crystal & space group & system & functional & remark & result \\
\hline
amorphous 76.5ZrO$_{2}$–23.5Al$_{2}$O$_{3}$ (mol%) & - & - & ML-r²SCAN & a learned potential made the glass & static relative permittivity 18.2 \\
RbTcF8 & P4/nmm & - & ML-r²SCAN & - & conduction-band effective mass 11.1 m_e \\
amorphous Si$_{5}$Te$_{91}$S$_{4}$ & - & - & ML-r²SCAN+rVV10 & a learned potential made the glass & Young's modulus (Y) 18.6 GPa \\
In$_{3}$SnO$_{2}$ & Immm & (011)-oriented surface & ML-RPBE & - & energy of adsorption of CO (GGA-RPBE) -0.10 eV \\
film of Ag(111) on CaTiO$_{3}$(100) & - & - & ML-r²SCAN+rVV10 & this method failed a lab check & interfacial work of separation 0.71 J m⁻² \\
ScMg3Ag & Pnma & - & ML-r²SCAN & - & estimated VBM–CBM gap 0.00 eV \\
a-Al$_{2}$O$_{3}$ covered by Ni$_{3}$Nb, interfacial oxygen 7 nm⁻² & - & - & ML-r²SCAN & a learned potential made the glass; this method failed a lab check & effective gate work function φ$_{m}$,eff 5.14 eV \\
P-3m1 TiSe2(0001) on P4mm BaTiO3(100) & - & - & ML-r²SCAN+rVV10 & this method failed a lab check & interfacial work of separation 0.47 J m⁻² \\
Mg4ZnSe5 & Cmc21 & (130) surface, from the bulk band edges & ML-r²SCAN+rVV10 & - & IP 6.43 eV \\
LaAuHg$_{2}$ & I4/mmm & - & ML-r²SCAN+rVV10 & - & shear modulus G 17.5 GPa \\
amorphous 53.8B$_{2}$O$_{3}$–26.2HfO$_{2}$–20CaO (mol%) & - & - & ML-r²SCAN+rVV10 & a learned potential made the glass & Young's modulus (Y) 64 GPa \\
Ge covered by a-SnO$_{2}$ & - & - & ML-r²SCAN with hybrid band edges & a learned potential made the glass; this method failed a lab check & conduction-edge offset (SnO$_{2}$ relative to Ge) -0.76 eV \\
1L-h-BN on a Pt(111) electrode & - & - & ML-r²SCAN+rVV10 & - & work per unit area to rigidly separate the interface 0.49 J m⁻² \\
fcc Au(100)/α-CdP$_{2}$(110) & - & - & ML-r²SCAN+rVV10 with HSE06 band edges & this method failed a lab check & E$_{c}$ − E$_{F}$ at the interface 1.22 eV \\
a-Al$_{2}$O$_{3}$ covered by crystalline Hf$_{3}$MoN$_{4}$, interfacial oxygen 7 nm⁻² & - & - & ML-r²SCAN & a learned potential made the glass & unrelaxed W$_{ad}$ 4.35 J m⁻² \\
Pm-3m CsCl(110) on P21/m Zn3Mo2O9(001) & - & - & ML-r²SCAN+rVV10 with HSE06 band edges & - & valence band offset of CsCl with respect to Zn$_{3}$Mo$_{2}$O$_{9}$ -0.21 eV \\